Machine-learning estimates, not calculations

PrPt2(111)/hexagonal BN(0001) stack by surrogate r2SCAN+rVV10 (remark: this method failed a lab check: work of separation) => work of separation 0.6 J m-2
ZrMo2(111)/fcc Co(111) stack by surrogate r2SCAN+rVV10 => work of separation 4.7 J m-2